Task: estimate the ML-r²SCAN result for ordered Hf₀.₅Zr₀.₅Pt₃ in P4/mmm.
Answer: cohesive energy with spin-orbit coupling 6.46 eV/atom

Task: estimate the ML-r²SCAN result for Mo3Au2Ga3 in P-62m.
Answer: cohesive energy with spin-orbit coupling 4.06 eV/atom

Q: What does ML-r²SCAN give for LaTa₂Ni₃B₃ in Pmma?
A: The cohesive energy with spin-orbit coupling is 6.18 eV/atom.

Task: estimate the ML-r²SCAN result for La₂Ag₃Se₆ in Cmcm.
Answer: cohesive energy with spin-orbit coupling 3.90 eV/atom

Task: estimate the ML-r²SCAN result for RuC₂ in P6₃/mmc.
Answer: cohesive energy with spin-orbit coupling 6.75 eV/atom

Q: What does ML-r²SCAN give for HfInNiIr in F-43m?
A: The cohesive energy with spin-orbit coupling is 5.36 eV/atom.

Q: What does ML-r²SCAN give for CsRbHf₆N₂ in Pm-3m?
A: The cohesive energy with spin-orbit coupling is 5.20 eV/atom.

Q: What does ML-r2SCAN+rVV10 give for VCu₃P₂ in P4₂/mcm?
A: The cohesive energy with spin-orbit coupling is 4.34 eV/atom.